Estimates for ideal, clean interfaces

surrogate r2SCAN+rVV10 run on NiAs(10-11)/ZrGe(001) interface finished: interface separation energy = 2.6 J m⁻²
surrogate r2SCAN+rVV10 run on YAg(100)/GdGaO3(100) interface (remark: this method failed a lab check: work of separation) finished: interface separation energy = 2.5 J m⁻²